Output of a DFT surrogate for materials that may not exist

When SmTmO₃ (#62) is calculated with ML-PBE0 (remark: without LO-TO splitting), the maximum zone-center phonon frequency (no LO-TO splitting) is 649 cm^-1. When B₄H₇ON (#55) is calculated with ML-r2SCAN+rVV10 (remark: without LO-TO splitting), the maximum zone-center phonon frequency (no LO-TO splitting) is 3057 cm^-1. We ran ML-r2SCAN+U on K₇Mn₈SnF₂₅ (#2) (remark: without LO-TO splitting) and found that its maximum zone-center phonon frequency (no LO-TO splitting) is 480 cm^-1. We ran ML-r2SCAN+rVV10 on Sr₄Se₃S (#221) (remark: without LO-TO splitting) and found that its maximum zone-center phonon frequency (no LO-TO splitting) is 188 cm^-1. We ran ML-r2SCAN on Na8Li23Fe4B7O16 (Cmmm) (remark: without LO-TO splitting) and found that its maximum zone-center phonon frequency (no LO-TO splitting) is 1342 cm^-1. We ran ML-r2SCAN+rVV10 on (ClO₂)BF₄ (#9) (remark: without LO-TO splitting) and found that its maximum zone-center phonon frequency (no LO-TO splitting) is 1459 cm^-1. When ZrCuGe (#62) is calculated with ML-r2SCAN (remark: without LO-TO splitting), the maximum zone-center phonon frequency (no LO-TO splitting) is 260 cm^-1. We ran ML-r2SCAN on K32TeC8Se7S8O24 (P-1) (remark: without LO-TO splitting) and found that its maximum zone-center phonon frequency (no LO-TO splitting) is 1810 cm^-1. We ran ML-r2SCAN on Cs₂WSe₂S₂ (#62) (remark: without LO-TO splitting) and found that its maximum zone-center phonon frequency (no LO-TO splitting) is 476 cm^-1. We ran ML-r2SCAN on HgF₂ (mercury difluoride) (#14) (remark: without LO-TO splitting) and found that its maximum zone-center phonon frequency (no LO-TO splitting) is 411 cm^-1. When Cs₃IO₅ (#63) is calculated with ML-r2SCANh (remark: without LO-TO splitting), the maximum zone-center phonon frequency (no LO-TO splitting) is 781 cm^-1. When Fr₃Nb(O₂)₄ (#121) is calculated with ML-r2SCAN (remark: without LO-TO splitting), the maximum zone-center phonon frequency (no LO-TO splitting) is 922 cm^-1. We ran ML-PBEsol+U on Tl₂Ru₂O₇ (#227) (remark: without LO-TO splitting) and found that its maximum zone-center phonon frequency (no LO-TO splitting) is 691 cm^-1. We ran ML-r2SCAN+U on Ga₂TlVO₆ (#15) (remark: without LO-TO splitting) and found that its maximum zone-center phonon frequency (no LO-TO splitting) is 937 cm^-1. When CuMn₂GaSe₄ (#160) is calculated with ML-r2SCAN (remark: without LO-TO splitting), the maximum zone-center phonon frequency (no LO-TO splitting) is 258 cm^-1. When NaLaGa₄S₈ (#70) is calculated with ML-r2SCAN+rVV10 (remark: without LO-TO splitting), the maximum zone-center phonon frequency (no LO-TO splitting) is 420 cm^-1.